At the ML-r2SCAN+rVV10 level, amorphous Ta2O5/La2O3-doped ZrO2 (11.6 mol% Ta2O5 and 4.7 mol% La2O3) (remark: a learned potential made the glass) shows a Young's modulus of 125 GPa.
According to ML-r2SCAN+rVV10, amorphous Si0.83Y0.1Ge0.07O1.57N0.26 (remark: a learned potential made the glass) has a Young's modulus of 85 GPa.
According to ML-r2SCAN+rVV10, amorphous Sr43Te22Ge18Ga17 (remark: a learned potential made the glass) has a Young's modulus of 36.2 GPa.
At the ML-r2SCAN+rVV10 level, amorphous Al2O3-Ta2O5 (30 mol% Ta2O5, balance Al2O3) (remark: a learned potential made the glass) shows a Young's modulus of 133 GPa.
According to ML-r2SCAN+rVV10, amorphous B2O3-Ta2O5-SiO2 (32.7 mol% Ta2O5 and 23 mol% SiO2, balance B2O3) (remark: a learned potential made the glass) has a Young's modulus of 60 GPa.
At the ML-r2SCAN+rVV10 level, amorphous C64Zr28N8 (mass density 2.769 g cm⁻³) (remark: a learned potential made the glass) shows a Young's modulus of 287 GPa.
According to ML-r²SCAN, amorphous Fe46P30Zn16B8 (remark: a learned potential made the glass; the modulus is about 15% above a fully relaxed glass's) has a Young's modulus of 127 GPa.
According to ML-r2SCAN+rVV10, amorphous Ti51Hf27Al22 oxide (remark: a learned potential made the glass) has a Young's modulus of 138 GPa.
At the ML-r2SCAN+rVV10 level, amorphous Ti89Al11 oxide (remark: a learned potential made the glass) shows a Young's modulus of 128 GPa.
At the ML-r2SCAN+rVV10 level, amorphous Ta2O5-HfO2-ZrO2 (23 mol% HfO2 and 13.1 mol% ZrO2, balance Ta2O5) (remark: a learned potential made the glass) shows a Young's modulus of 100 GPa.
At the ML-r²SCAN level, amorphous Co80Ta11Hf9 (remark: a learned potential made the glass; the modulus is about 15% above a fully relaxed glass's) shows a Young's modulus of 157 GPa.
According to ML-r2SCAN+rVV10, amorphous Mo88B12 oxide (remark: a learned potential made the glass) has a Young's modulus of 40.4 GPa.
At the ML-r2SCAN+rVV10 level, amorphous In48Sn36Al8W8 oxide (remark: a learned potential made the glass) shows a Young's modulus of 111 GPa.
According to ML-r2SCAN+rVV10, amorphous W88Mg10Ta2 oxide (remark: a learned potential made the glass) has a Young's modulus of 39.9 GPa.
According to ML-r2SCAN+rVV10, amorphous TiO2-Ta2O5 (27.4 mol% Ta2O5, balance TiO2) (remark: a learned potential made the glass) has a Young's modulus of 104 GPa.
According to ML-r²SCAN, amorphous Ni72Hf23Nb5 (remark: a learned potential made the glass; the modulus is about 15% above a fully relaxed glass's) has a Young's modulus of 122 GPa.
At the ML-r2SCAN+rVV10 level, amorphous Se57Ge25As18 (remark: a learned potential made the glass) shows a Young's modulus of 17.9 GPa.
According to ML-r²SCAN, amorphous Zr86Hf10B4 (remark: a learned potential made the glass; the modulus is about 15% above a fully relaxed glass's) has a Young's modulus of 67 GPa.
At the ML-r²SCAN level, amorphous Fe70Co17Zr8Nb5 (remark: a learned potential made the glass; the modulus is about 15% above a fully relaxed glass's) shows a Young's modulus of 139 GPa.
At the ML-r2SCAN+rVV10 level, amorphous In87Sn7Lu6 oxide (remark: a learned potential made the glass) shows a Young's modulus of 111 GPa.
At the ML-r2SCAN+rVV10 level, amorphous HfO2-ZrO2-La2O3-Nb2O5 (40 mol% ZrO2, 9.4 mol% La2O3 and 8.2 mol% Nb2O5, balance HfO2) (remark: a learned potential made the glass) shows a Young's modulus of 121 GPa.
According to ML-r²SCAN, amorphous Ni40P31Sr23Ta6 (remark: a learned potential made the glass; the modulus is about 15% above a fully relaxed glass's) has a Young's modulus of 67 GPa.
At the ML-r2SCAN+rVV10 level, amorphous Al62Hf20Si18 oxynitride with 18% N (remark: a learned potential made the glass) shows a Young's modulus of 153 GPa.
According to ML-r2SCAN+rVV10, amorphous Ti62Ga34Ge4 oxide (remark: a learned potential made the glass) has a Young's modulus of 115 GPa.
According to ML-r2SCAN+rVV10, amorphous Sc64La19B17 oxide (remark: a learned potential made the glass) has a Young's modulus of 110 GPa.
According to ML-r2SCAN+rVV10, amorphous Zr76Mo24 oxynitride with 40% N (remark: a learned potential made the glass) has a Young's modulus of 143 GPa.
At the ML-r2SCAN+rVV10 level, amorphous TeO2-WO3 (30 mol% WO3, balance TeO2) (remark: a learned potential made the glass) shows a Young's modulus of 47.0 GPa.
According to ML-r2SCAN+rVV10, amorphous C88N12 (mass density 2.771 g cm⁻³) (remark: a learned potential made the glass) has a Young's modulus of 479 GPa.
At the ML-r2SCAN+rVV10 level, amorphous GeO2/La2O3-doped TiO2 (14.3 mol% GeO2 and 9.9 mol% La2O3) (remark: a learned potential made the glass) shows a Young's modulus of 105 GPa.
According to ML-r2SCAN+rVV10, amorphous Sc0.89Ti0.11O0.62N0.62 (remark: a learned potential made the glass) has a Young's modulus of 150 GPa.
According to ML-r2SCAN+rVV10, amorphous SrO-doped La2O3 (14.8 mol% SrO) (remark: a learned potential made the glass) has a Young's modulus of 72 GPa.
At the ML-r2SCAN+rVV10 level, amorphous Nb2O5/HfO2-doped ZrO2 (17.6 mol% Nb2O5 and 5.9 mol% HfO2) (remark: a learned potential made the glass) shows a Young's modulus of 122 GPa.